Machine-learning estimates, not calculations

a CuAu(101)/orthorhombic perovskite-type NaTaO3(120) stack was studied in estimated r²SCAN+rVV10 (remark: this method failed a lab check: a work of adhesion's change between two substrates), where its work of separation equals 0.5 J/m².

Within estimated r²SCAN+rVV10, tetragonal Ir3Si(001) on an orthorhombic InPO4(010) substrate (remark: this method failed a lab check: work of separation) is found to have a work of separation of 1.7 J/m².

Within estimated r²SCAN+rVV10, an Y(0001)/orthorhombic perovskite-type LaScO3(010) stack (remark: this method failed a lab check: a work of adhesion's change between two substrates) is found to have a work of separation of 2.3 J/m².

Within estimated r²SCAN+rVV10, CuZn(110) on Ti5Si3(10−10) (Mn5Si3 structure) (remark: this method has passed no lab check, and failed one on pairs that react) is found to have a work of separation of 3.5 J/m².

cubic Nb3Pt(111) on a cubic BaF2(111) substrate was studied in estimated r²SCAN+rVV10 (remark: this method failed a lab check: work of separation), where its work of separation equals 1.5 J/m².

tetragonal Hf3Si2(110) on a tetragonal Ta5Ge3(110) substrate was studied in estimated r²SCAN+rVV10, where its work of separation equals 4.5 J/m².

Within estimated r²SCAN+rVV10, Sr(111) on HfSi(210) (FeB structure) (remark: this method has passed no lab check, and failed one on pairs that react) is found to have a work of separation of 1.6 J/m².

Within estimated r²SCAN+rVV10, tetragonal BiOCl(001) on a cubic K3OI(100) substrate is found to have a work of separation of 0.5 J/m².

Within estimated r²SCAN+rVV10, cubic AlP(110) on a cubic Ba2MgWO6(100) substrate is found to have a work of separation of 1.2 J/m².

cubic MgAl2O4(111) on a rhombohedral InF3(01-12) substrate was studied in estimated r²SCAN+rVV10, where its work of separation equals 1.6 J/m².

Within estimated r²SCAN+rVV10, trigonal PtSe2(0001) on a tetragonal TiH2(101) substrate is found to have a work of separation of 0.8 J/m².

cubic YAg(110) on a cubic InAs(100) substrate was studied in estimated r²SCAN+rVV10 (remark: this method failed a lab check: work of separation), where its work of separation equals 1.9 J/m².

trigonal Ti6O(10-10) on a rhombohedral ScAlCO(01-12) substrate was studied in estimated r²SCAN+rVV10 (remark: this method failed a lab check: work of separation), where its work of separation equals 2.1 J/m².

hexagonal LaCu2(0001) on a cubic Cs(110) substrate was studied in estimated r²SCAN+rVV10, where its work of separation equals 0.9 J/m².

Within estimated r²SCAN+rVV10, an Au(111)/molybdenum disilicide-type WSi2(001) stack (remark: this method has passed no lab check, and failed one on pairs that react) is found to have a work of separation of 2.6 J/m².

a Pd(001)/Zr-terminated orthorhombic perovskite-type SrZrO3(101) stack was studied in estimated r²SCAN+rVV10 (remark: this method failed a lab check: a work of adhesion's change between two substrates), where its work of separation equals 1.5 J/m².

Within estimated r²SCAN+rVV10, cubic Ca(111) on a cubic BeTe(110) substrate (remark: this method failed a lab check: work of separation) is found to have a work of separation of 0.9 J/m².

Within estimated r²SCAN+rVV10, orthorhombic YGe(010) on an orthorhombic Sr2Sn(100) substrate (remark: this method failed a lab check: work of separation) is found to have a work of separation of 0.9 J/m².

tetragonal CaGeN2(110) on an orthorhombic TlF3(101) substrate was studied in estimated r²SCAN+rVV10, where its work of separation equals 2.3 J/m².

trigonal Ti2O(0001) on a W(110) [Pm-3n] substrate was studied in estimated r²SCAN+rVV10, where its work of separation equals 5.4 J/m².

Within estimated r²SCAN+rVV10, cubic HgPo(100) on a rhombohedral Ni3C(10-14) substrate is found to have a work of separation of 2.6 J/m².

Within estimated r²SCAN+rVV10, cubic PrB6(111) on a cubic SrTl(111) substrate is found to have a work of separation of 1.5 J/m².

Within estimated r²SCAN+rVV10, hexagonal HfB2(11-20) on a monoclinic NdNbO4(010) substrate (remark: this method failed a lab check: work of separation) is found to have a work of separation of 1.8 J/m².

P63/mmc AuSn(10-11) on Pnma BiF3(010) was studied in estimated r²SCAN+rVV10 (remark: this method failed a lab check: work of separation), where its work of separation equals 0.5 J/m².